Surrogate-model predictions

Formula & Functional & Remark & Work of separation [J/m²] \\
\hline
Cmcm TiSi2(001) on Pm-3n V3Sb(100) & surrogate r²SCAN+rVV10 & - & 3.18 \\
Fm-3m Mg2Si(110) on F-43m ScPdSb(110) & surrogate r²SCAN+rVV10 & - & 2.05 \\
Pm-3m PrMg(110) on P21/c Pb2O3(100) & surrogate r²SCAN+rVV10 & this method failed a lab check: work of separation & 3.35 \\
P6/mmm TaB2(10-11) on Pm-3m HoTl(110) & surrogate r²SCAN+rVV10 & - & 2.47 \\
Ir(001) on Si-ended V3Si(111) (A15 structure) & surrogate r²SCAN+rVV10 & this method has passed no lab check, and failed one on pairs that react & 5.8 \\
P6/mmm SrAg5(0001) on Fm-3m Co2MnGe(110) & surrogate r²SCAN+rVV10 & - & 2.37 \\
ZnGeAs$_2$(101) covered by YPd$_3$(110) & surrogate r²SCAN+rVV10 & this method failed a lab check: work of separation & 2.23 \\
DyH$_2$(111) covered by Pd(110) & surrogate r²SCAN+rVV10 & - & 3.24 \\
P63/m Nb3S4(10-10) on I-43d Th3Sb4(110) & surrogate r²SCAN+rVV10 & this method failed a lab check: work of separation & 1.49 \\
P-6m2 WN(0001) on Pnnm In4Se3(010) & surrogate r²SCAN+rVV10 & this method failed a lab check: work of separation & 1.99 \\
rhombohedral BaSnF6(01-12) with a cubic Co(100) overlayer & surrogate r²SCAN+rVV10 & this method failed a lab check: work of separation & 0.42 \\
cubic potassium chloride (100)/hexagonal barium nickelate (11-20) stack & surrogate r²SCAN+rVV10 & - & 0.59 \\
TiSi$_2$(001) [Fddd] covered by Co$_2$MnAl(111) & surrogate r²SCAN+rVV10 & - & 4.33 \\
Mo$_3$Ga(100) covered by TaSe$_3$(10-2) & surrogate r²SCAN+rVV10 & - & 2.24 \\
Sr$_3$P$_4$(100) covered by TiAlN$_2$(001) [rock salt (100)] & surrogate r²SCAN+rVV10 & this method failed a lab check: work of separation & 1.09 \\
P63/mmc ZrNi3(0001) on P6/mmm ZrB2(10-11) & surrogate r²SCAN+rVV10 & - & 4.06 \\
PtAl(111) covered by YGa$_2$(0001) & surrogate r²SCAN+rVV10 & - & 4.15 \\
TiIr$_3$(100) covered by LiGa(100) & surrogate r²SCAN+rVV10 & - & 3.84 \\
Nb(110) covered by ZrTe$_5$(010) & surrogate r²SCAN+rVV10 & - & 1.77 \\
Pm-3m HoHg(111) on R-3m KNdTe2(0001) & surrogate r²SCAN+rVV10 & this method failed a lab check: work of separation & 0.65 \\
P4/mcc TaTe4(110) on I4/mmm Sr4P2O(001) & surrogate r²SCAN+rVV10 & this method failed a lab check: work of separation & 0.81 \\
Cmcm ScSi(001) on Pbca HfO2(010) & surrogate r²SCAN+rVV10 & this method failed a lab check: work of separation & 1.83 \\
Im-3m Cr(110) on P4/mbm Mo3B2(110) & surrogate r²SCAN+rVV10 & - & 5.19 \\
CoPt(001) covered by NdPt$_2$(111) & surrogate r²SCAN+rVV10 & - & 4.24 \\